Estimated by a model fitted to DFT

Compound; Method; Remark; Work of separation [J/m^2]
CaZn2P2(10-11)/Ce2N2Se(01-11) interface; ML-r2SCAN+rVV10; -; 1.5
TiSb2(101)/Mg(10-10) interface; ML-r2SCAN+rVV10; -; 1.4
Rh(001) on Sr-ended SrZrO3(010) (orthorhombic perovskite structure); ML-r2SCAN+rVV10; this method failed a lab check: a work of adhesion's change between two substrates; 1.3
Fm-3m CaO(100) on R-3c NdAlO3(01-12); ML-r2SCAN+rVV10; -; 1